Approximate values from a learned model.

ML-r2SCAN+rVV10 run on AlP(110) (F-43m)/BaS(100) (Fm-3m) stack (remark: this method failed a lab check) finished: W_sep = 0.50 J/m²
ML-r2SCAN+rVV10 run on Ta2C(01-11) (P-3m1)/BAs(110) (F-43m) stack (remark: this method failed a lab check) finished: W_sep = 2.43 J/m²
ML-r2SCAN+rVV10 run on YP(100) (Fm-3m)/C(110) (Fd-3m) stack (remark: this method failed a lab check) finished: W_sep = 1.88 J/m²
ML-r2SCAN+rVV10 run on Ti(10-11) (P63/mmc)/YF3(111) (Pnma) stack (remark: this method failed a lab check) finished: W_sep = 1.45 J/m²
ML-r2SCAN+rVV10 run on V2O5(001) (P21/m)/Mg(0001) (P63/mmc) stack (remark: this method failed a lab check) finished: W_sep = 3.89 J/m²
ML-r2SCAN+rVV10 run on Al2TiO5(010) (Cmcm)/ZnO2H2(010) (P212121) stack (remark: this method failed a lab check) finished: W_sep = 1.34 J/m²
ML-r2SCAN+rVV10 run on NdZn(110) (Pm-3m)/ZnGa2O4(100) (Fd-3m) stack (remark: this method failed a lab check) finished: W_sep = 3.06 J/m²
ML-r2SCAN+rVV10 run on Rb2Te(110) (Fm-3m)/BN(110) (F-43m) stack (remark: this method failed a lab check) finished: W_sep = 0.45 J/m²
ML-r2SCAN+rVV10 run on Pm-3m LaSn3(110) on Fm-3m CaO(100) (remark: this method failed a lab check) finished: W_sep = 0.74 J/m²
ML-r2SCAN+rVV10 run on PtGe(001) (Pnma)/CdGeAs2(110) (I-42d) stack, fit 2 (remark: this method failed a lab check) finished: W_sep = 1.26 J/m²
ML-r2SCAN+rVV10 run on Ni2In3(01-11) (P-3m1)/GeTe(11-20) (R3m) stack (remark: this method failed a lab check) finished: W_sep = 1.09 J/m²
ML-r2SCAN+rVV10 run on Na3As(10-11) (P63/mmc)/Si2N2O(110) (Cmc21) stack (remark: this method failed a lab check) finished: W_sep = 1.72 J/m²
ML-r2SCAN+rVV10 run on KHoS2(0001) (R-3m)/AlSb(110) (F-43m) stack, fit 2 (remark: this method failed a lab check) finished: W_sep = 0.23 J/m²
ML-r2SCAN+rVV10 run on CaSnO3(100) (Pnma)/Os(0001) (P63/mmc) stack (remark: this method failed a lab check) finished: W_sep = 2.62 J/m²
ML-r2SCAN+rVV10 run on Ga(001) (Cmce)/Tl2PtCl6(111) (Fm-3m) stack (remark: this method failed a lab check) finished: W_sep = 0.58 J/m²
ML-r2SCAN+rVV10 run on CuInTe2(103) (I-42d)/GaP(110) (F-43m) stack (remark: this method failed a lab check) finished: W_sep = 0.80 J/m²
ML-r2SCAN+rVV10 run on GaSe(0001) (P63/mmc)/Mg2SiO4(010) (Pnma) stack (remark: this method failed a lab check) finished: W_sep = 0.38 J/m²
ML-r2SCAN+rVV10 run on Pmn21 Te2SO7(010) on P4mm BaTiO3(110) (remark: this method failed a lab check) finished: W_sep = 0.44 J/m²
ML-r2SCAN+rVV10 run on Pt(100) (Fm-3m)/MoTe2(001) (P21/m) stack (remark: this method failed a lab check) finished: W_sep = 1.79 J/m²
ML-r2SCAN+rVV10 run on La2Si2O7(001) (P21/c)/GeTe(11-20) (R3m) stack (remark: this method failed a lab check) finished: W_sep = 0.60 J/m²
ML-r2SCAN+rVV10 run on BaAgP(10-10) (P63/mmc)/ZnTe(110) (F-43m) stack (remark: this method failed a lab check) finished: W_sep = 0.54 J/m²
ML-r2SCAN+rVV10 run on I-42m Cu2CdSnTe4(001) on Pnma YScO3(100) (remark: this method failed a lab check) finished: W_sep = 0.59 J/m²
ML-r2SCAN+rVV10 run on WSi2(110) (I4/mmm)/LaCuOS(001) (P4/nmm) stack (remark: this method failed a lab check) finished: W_sep = 1.95 J/m²
ML-r2SCAN+rVV10 run on Rb2O(111) (Fm-3m)/Li2Se(111) (Fm-3m) stack (remark: this method failed a lab check) finished: W_sep = 0.57 J/m²